HfZrSe₄ (No. 12), ruthenium at the hafnium position, in the growth that favours it most / ML-r2SCAN+rVV10 with HSE06 band edges (remark: further charges may be stable) / formation energy for E_F in the middle of the band gap 1.0 eV
Cu₂HgO₄ (No. 131), scandium at the mercury position, in the growth that favours it most / ML-r2SCAN with HSE06 band edges (remark: further charges may be stable) / formation energy for E_F in the middle of the band gap 1.1 eV
La₃CuSnSe₇ (No. 173), magnesium at the copper position, in the growth that favours it most / ML-r2SCAN+rVV10 with HSE06 band edges (remark: further charges may be stable) / formation energy for E_F in the middle of the band gap 0.5 eV
AgGaS2 (Pna21), Mg on Ga's site, in the growth that favours it most / ML-r2SCAN with HSE06 band edges (remark: further charges may be stable) / formation energy for E_F in the middle of the band gap 0.3 eV
lanthanum orthotellurate (La₂TeO₆) (No. 19), hydrogen interstitial, in the growth that favours it most / ML-r2SCAN with HSE06 band edges (remark: further charges may be stable) / formation energy for E_F in the middle of the band gap 0.3 eV
La₂NHBr₂ (No. 72), nitrogen vacancy defect / an ML model of the study of a defect (r2SCAN, against HSE06's band edges) (remark: further charges may be stable) / defect formation energy at mid-gap under the most favorable growth conditions -1.0 eV
Ca₄P₆O₁₉ (No. 2), dysprosium at the calcium position, in the growth that favours it most / ML-r2SCAN with HSE06 band edges (remark: further charges may be stable) / formation energy for E_F in the middle of the band gap 0.6 eV
CaY₂O₄ (No. 62), yttrium vacancy defect, in the growth that favours it most / ML-r2SCAN with HSE06 band edges (remark: further charges may be stable) / formation energy for E_F in the middle of the band gap 0.8 eV